Estimated by a model fitted to DFT

Calculations on a tetragonal ZnGeP2(100)/orthorhombic LiC(112) junction with surrogate r2SCAN+rVV10 yield a work of separation of 0.8 J/m².